Crystal & Symmetry & Theory & Predicted energy gap [eV] \\
\hline
Rb3Ga2Cl9 & P-3m1 & ML-HSE & 3.98 \\